{"compound": "KUO2(PO4)", "space_group": "P-1", "method": "ML-HSE06", "estimated energy gap [eV]": 4.32}
{"compound": "orthorhombic ZrSrNSF", "space_group": "Amm2", "method": "ML-HSE06", "estimated energy gap [eV]": 2.61}
{"compound": "monoclinic TaAg3O4", "space_group": "C2/c", "method": "ML-HSE06", "estimated energy gap [eV]": 2.24}
{"compound": "tetragonal ThGePo", "space_group": "I4/mmm", "method": "ML-HSE06", "estimated energy gap [eV]": 0.00}
{"compound": "Ba3(CO3)Cl4", "space_group": "P3121", "method": "ML-DD-r²SCANH with spin-orbit coupling", "estimated energy gap [eV]": 8.47}
{"compound": "tetragonal silver fluorosulfate", "space_group": "P4/nmm", "method": "ML-HSE06", "estimated energy gap [eV]": 4.39}
{"compound": "monoclinic ZnCa2P2", "space_group": "C2", "method": "ML-HSE06", "estimated energy gap [eV]": 1.61}
{"compound": "rhombohedral In2Mg2Hf2Se9", "space_group": "R-3", "method": "ML-DD-RSH-CAM with spin-orbit coupling", "estimated energy gap [eV]": 1.88}
{"compound": "triclinic TaNa3O", "space_group": "P-1", "method": "ML-GW (G0W0@r²SCAN)", "estimated energy gap [eV]": 0.66}
{"compound": "trigonal ZnZr2Ba3O9", "space_group": "P-3m1", "method": "ML-HSE06", "estimated energy gap [eV]": 0.00}
{"compound": "rhombohedral Mg4NaAs3", "space_group": "R-3m", "method": "ML-HSE06", "estimated energy gap [eV]": 1.59}
{"compound": "orthorhombic RbSbFeS3", "space_group": "Cmcm", "method": "ML-HSE06", "estimated energy gap [eV]": 1.29}
{"compound": "Sc6TeS6", "space_group": "R-3", "method": "ML-HSE06", "estimated energy gap [eV]": 0.00}
{"compound": "tetragonal NiLi2F6", "space_group": "P42/mmc", "method": "ML-HSE06", "estimated energy gap [eV]": 3.60}
{"compound": "trigonal TcY2Ba3O9", "space_group": "P-3m1", "method": "ML-HSE06", "estimated energy gap [eV]": 1.28}
{"compound": "Sc2Se2O7", "space_group": "C2/m", "method": "ML-GW (G0W0@r²SCAN)", "estimated energy gap [eV]": 6.12}